Machine-learning estimates for materials that may not exist (not first-principles results).

ML-r2SCAN with HSE06 band edges run on CaBi2 contact on ZnTe(001) (remark: this method failed a lab check) finished: electron barrier height = 0.75 eV
ML-r2SCAN+rVV10 run on amorphous Ge–Se–S (16 at.% Ge, 48 at.% Se and 36 at.% S) (remark: a learned potential made the glass) finished: density = 3.42 g/cm3
ML-r2SCAN+rVV10 run on amorphous InZnGaSnOx (In:Zn:Ga:Sn = 75:12:9:4) (remark: a learned potential made the glass) finished: formation energy E_f = -1.77 eV/atom
ML-r²SCAN run on orthorhombic RbSrRhF6 [Imma, no. 74] finished: static ε_r = 7.1
ML-r²SCAN run on Cs2HgCdBr6 [Fm-3m], (321) surface finished: E_vac − E_VBM = 6.52 eV
an ML model of the study of a defect (r2SCAN+rVV10, against HSE06's band edges) run on monoclinic TbSb3Se6 [P2_1/m, no. 11], H interstitial (remark: further charges may be stable) finished: defect formation enthalpy at mid-gap E_F under the growth conditions most favourable to the defect = 1.38 eV
ML-r2SCAN and PBEsol+U run on Sc2Co2S5 [Cmme] finished: static ε_r = 21.4
ML-r2SCAN with hybrid band edges run on amorphous Al0.6Si0.4O1.7 on monolayer MoS2 (remark: a learned potential made the glass; this method failed a lab check) finished: CBO (insulator relative to the semiconductor) = 2.48 eV
ML-GGA-PBEsol run on orthorhombic TaVGe2 [Immm, no. 71] finished: ΔH_f = -0.35 eV/atom
ML-r²SCAN run on monoclinic ZrTiSnPbO6 [C2/m, no. 12] finished: shear modulus G = 53 GPa
ML-r²SCAN run on amorphous GeScOx (Ge:Sc = 73:27) (remark: a learned potential made the glass) finished: energy of formation = -2.44 eV/atom
ML-r²SCAN run on Gd2GeO5 [P21/c], neutral Gd vacancy, Gd-rich finished: ΔE_f = 13.46 eV
ML-HSE run on BiTa3O9 [P21/m] finished: ε_∞ = 5.13
ML-r²SCAN run on cubic Hf2CrN4 (110) [Fd-3m, no. 227] finished: electron work function = 4.07 eV
ML-r2SCAN+rVV10 run on amorphous Ta–B–N (38 at.% Ta, 49 at.% B and 13 at.% N, mass density 2.459 g cm⁻³) (remark: a learned potential made the glass) finished: formation energy E_f = -0.40 eV/atom
ML-r²SCAN run on triclinic Na2Pd(SeO4)2 [P-1, no. 2], 300 K finished: isotopically pure κ_ph = 1.49 W/m·K
ML-r²SCAN run on tetragonal MnZnNi2 [I-4m2, no. 119] finished: predicted VBM–CBM gap = 0.00 eV
ML-r2SCAN with HSE06 band edges run on monoclinic Cd2Si2AsP3 [C2, no. 5], Na interstitial, at the defect's most favorable μ limit (remark: further charges may be stable) finished: formation energy ΔE_f with the Fermi level at the center of the bandgap = 1.53 eV
ML-r2SCAN+D3 run on Zr5H6S4 [R-3c] finished: compression modulus = 123 GPa
ML-r2SCAN+U run on AcLaNiMoO6 [P212121] finished: shear modulus G = 62 GPa
ML-r2SCAN+D3 run on amorphous Ge–Si–S (8 at.% Ge, 35 at.% Si and 57 at.% S) (remark: a learned potential made the glass) finished: predicted band gap E_g excluding band-tail states = 2.46 eV
ML-r2SCAN with HSE06 band edges run on CaSi2 contact on ZnS(110) (remark: this method failed a lab check) finished: electron barrier height = 1.00 eV
ML-r2SCAN with HSE06's shift run on amorphous Hf47Si43Ir10 oxide (remark: a learned potential made the glass; this method failed a lab check) finished: predicted Tauc gap = 4.99 eV
ML-r²SCAN run on BaGe contact on AlN(10-10) finished: interface energy per unit area = 1.80 J/m²
ML-r2SCAN+rVV10 run on amorphous Zr71Al15Hf9Y5 oxide (remark: a learned potential made the glass) finished: density = 5.62 g/cm3
ML-r2SCAN+rVV10 with HSE06 band edges run on film of TaN(10-11) [P-62m] on cubic GaSb(100) (remark: this method failed a lab check) finished: electron barrier height = 0.52 eV
ML-r²SCAN run on La3Sn7 contact on GaAs(110) finished: interface energy per unit area = 0.12 J/m²
ML-r2SCAN+rVV10 run on amorphous hafnium niobium silicon oxide (Nb/(Hf+Nb+Si) = 0.18, Si/(Hf+Nb+Si) = 0.05) (remark: a learned potential made the glass) finished: density = 8.15 g/cm3
ML-r2SCAN+rVV10 run on 1L SnSe in contact with Au(100) finished: work of separation without relaxation = 1.02 J/m²
ML-r2SCAN+rVV10 run on Cmcm InPO4(011) on Immm Rb2PtS2(001) (remark: this method failed a lab check) finished: work of separation = 0.64 J/m²
ML-HSE run on tetragonal CsGaP2 [P-42_1m, no. 113], missing Cs atom (remark: further charges may be stable) finished: transition level ε(+1/0) measured from the VBM = 0.15 eV
ML-HSE06+SOC run on Cd0.25Zn0.75S/MgS on Ge(001) (remark: this method failed a lab check) finished: CBM of the second layer relative to the first layer = 0.78 eV